formula; space group; theory; calculated density [g/cc]
Fe₂HfK₂O₅; P1̄; ML-r2SCAN+U; 5.17
CoMg₂Pt₉; P4/mmm; ML-r2SCAN; 17.4